Machine-learning estimates, not calculations

Within ML-predicted r2SCAN+rVV10, cubic YPt$_{2}$ (111) with a tetragonal IrO$_{2}$ (101) overlayer is found to have an ideal work of separation of 4.63 J m-2. TiSi(001) on top of RbLaS2(0001) was studied in ML-predicted r2SCAN+rVV10 (remark: this method failed a lab check: work of separation), where its ideal work of separation equals 0.3 J m-2. P63/mmc Ta2GaC(0001) on Fm-3m Co2FeGa(111) was studied in ML-predicted r2SCAN+rVV10, where its ideal work of separation equals 5.46 J m-2. Within ML-predicted r2SCAN+rVV10, trigonal CaZn$_{2}$As$_{2}$ (0001) with a SiO$_{2}$ (001) [I$\bar{4}$2d] overlayer is found to have an ideal work of separation of 1.11 J m-2. the Fe (110)/TiAl-ended Ti$_{3}$AlN (111) interface was studied in ML-predicted r2SCAN+rVV10 (remark: this method has passed no lab check, and failed one on pairs that react), where its ideal work of separation equals 4.79 J m-2. the La (001)/YPO$_{4}$ (100) interface was studied in ML-predicted r2SCAN+rVV10 (remark: this method failed a lab check: a work of adhesion's change between two substrates), where its ideal work of separation equals 1.13 J m-2. Within ML-predicted r2SCAN+rVV10, cubic ZrO$_{2}$ (111) with a tetragonal PtS (100) overlayer is found to have an ideal work of separation of 1.02 J m-2. tetragonal In (101) with a hexagonal LiPd (10$\bar{1}$0) overlayer was studied in ML-predicted r2SCAN+rVV10, where its ideal work of separation equals 2.55 J m-2.